Predictions of a model fitted to DFT for known or invented materials:

ML-r2SCAN+rVV10 gives amorphous Hf39Al36Si25 oxynitride with 22% N (remark: a learned potential made the glass) a volumetric mass density of 5.91 g/cm³.
ML-r2SCAN+rVV10 gives melt-quenched amorphous aluminum scandium oxynitride (Al₀.₈Sc₀.₂O₁.₁₁N₀.₂₆) (remark: a learned potential made the glass) a volumetric mass density of 3.25 g/cm³.
ML-r2SCAN+rVV10 gives melt-quenched amorphous Sn₀.₆₂Ge₀.₂₅In₀.₁₃O₁.₉₄ (remark: a learned potential made the glass) a volumetric mass density of 6.10 g/cm³.
ML-r2SCAN+rVV10 predicts that melt-quenched amorphous Si₀.₄₈Mg₀.₃₄Zr₀.₁₈O₁.₆₆ (remark: a learned potential made the glass) has a volumetric mass density of 3.22 g/cm³.
ML-r2SCAN+rVV10 predicts that melt-quenched amorphous Te₀.₅₈S₀.₁₅Se₀.₁₄As₀.₁₃ (remark: a learned potential made the glass) has a volumetric mass density of 5.04 g/cm³.
ML-r2SCAN+rVV10 gives amorphous Hf43Al26Zr26Y5 oxynitride with 12% N (remark: a learned potential made the glass) a volumetric mass density of 6.95 g/cm³.
ML-r2SCAN+rVV10 predicts that amorphous Zn3Se97 (remark: a learned potential made the glass) has a volumetric mass density of 4.21 g/cm³.
ML-r2SCAN+rVV10 gives melt-quenched amorphous Al₀.₇₂Ge₀.₁₇Ti₀.₁₁O₁.₆₄ (remark: a learned potential made the glass) a volumetric mass density of 3.56 g/cm³.